crystal & space group & system & theory & remark & result \\
\hline
film of niobium diselenide (0001) (P63/mmc) on diplatinum silicide (112) (I4/mmm) & - & - & ML-r²SCAN+rVV10 & this method failed a lab check & work of separation 1.1 J/m² \\
AlGaN2(0001) with a ScNi2Ga overlayer & - & - & ML-DFT-r2SCAN & - & interface energy 0.4 J/m² \\
AlSc3Sm4Sr4O16 & P4mm & - & ML-rev-vdW-DF2 & 4f levels left out & estimated band gap 2.7 eV \\
Fd-3m ScNi2(111) on Pnma MoO3(100) & - & - & ML-r²SCAN+rVV10 & this method failed a lab check & work of separation 4.4 J/m² \\
PbPrF7 & P21 & - & ML-r²SCAN0 & - & static permittivity 7 \\
CaEuTm2Be3O8 & R3m & - & ML-DFT-HSE06 & 4f levels left out & estimated band gap 2.0 eV \\
B3P11 & Cm & - & ML-DFT-r2SCAN & - & mean lattice thermal conductivity with one isotope of each element at 300 K by the Boltzmann equation in r2SCAN 49 W/(m K) \\
TaB2 on c-BN(001) & - & - & ML-r²SCAN with HSE06 band edges & this method failed a lab check & electron barrier 2.7 eV \\
ScHf3N4 & P4/nmm & - & ML-DFT-r2SCAN & - & resistivity at 300 K 15 μΩ cm \\
SrAc2S4O12 & P2/m & - & ML-DFT-r2SCAN & without LO-TO splitting & top optical phonon 1076 cm⁻¹ \\
CuNb4C3 & P63/mmc & - & ML-DFT-r2SCAN & - & shear modulus 109 GPa \\
MnHfGe3S8 & C2 & - & ML-DFT-r2SCAN & - & shear modulus 17 GPa \\
YSi6Al & P4/mmm & - & ML-DFT-r2SCAN & - & bulk modulus 90 GPa \\
C7H8OS2 (0 1 0) & Pca21 & - & ML-r²SCAN+rVV10 & - & ionization potential 5.0 eV \\
CdAl4Sb4S & I-4 & (103) surface & ML-r²SCAN+rVV10 & - & surface energy 0.7 J/m² \\
Ag2HgSnTe2Se2 & C2 & Sr on Ag's site & an ML model of the study of a defect (r²SCAN+rVV10, against HSE06's band edges) & further charges may be stable & defect's formation energy in mid-gap, under the growth that favours it 1.2 eV \\